compound & space group & case & method & remark & result \\
\hline
HfBa$_{2}$O$_{4}$ & P4$_{2}$/ncm, tetragonal & - & ML-PBE0 & without LO-TO splitting & top optical phonon 721 cm⁻¹ \\
amorphous Si55Al29Y9Ti7 oxynitride with 28% N & - & - & ML-r2SCAN meta-GGA & a learned potential made the glass & formation energy -2.49 eV/atom \\
Hf3Co5 & Cmmm & - & ML-r2SCAN meta-GGA & - & estimated band gap 0.00 eV \\
Sn$_{4}$HfLa & P$\bar{4}$2$_{1}$m, tetragonal & (111) facet & ML-r2SCAN meta-GGA & - & surface energy 0.88 J/m² \\
IrSn$_{2}$ & I4/mmm, tetragonal & - & ML-r2SCAN meta-GGA & - & resistivity at 300 K 18.2 μΩ cm \\
amorphous InSnGaGeO$_{x}$ (In:Sn:Ga:Ge = 34:28:20:18) & - & - & ML-r²SCAN+rVV10 & a learned potential made the glass & formation energy -1.80 eV/atom \\
Rb2SiF6 & I4cm & - & ML-r2SCAN meta-GGA & - & hole mass 14.8 m_e \\
In0.6875Al0.1875Ga0.125As0.6875P0.3125/Zn0.9375Mg0.0625Se0.25Te0.75 on In0.5625Ga0.4375As(001) & - & - & ML-HSE06 with spin–orbit coupling & this method failed a lab check & electron barrier from the first layer into the second 0.84 eV \\